ML-r²SCAN+rVV10 gives PdCoO$_2$(0001) (R$\bar{3}$m) on top of Mo$_3$Ga(111) (Pm$\bar{3}$n) (remark: this method failed a lab check) an interfacial work of separation of 5.69 J/m².

ML-DFT-PBEsol gives the (10$\bar{1}$4) LiTaB$_3$ surface (R$\bar{3}$m) a WF of 4.25 eV.

ML-hybrid DFT (HSE06) gives a Cr dopant on a Ga site in ordered In$_{0.5}$Ga$_{0.5}$P (I$\bar{4}$2d) (remark: further charges may be stable) a (-/0) defect level above the top of the valence band of 0.94 eV.

ML-r²SCAN+rVV10 with HSE06 band edges predicts that I4/mmm Gd2BiO2(001) on Pm-3m CsPbF3(110) (remark: this method failed a lab check; 4f levels left out) has an electron Schottky barrier of 1.08 eV.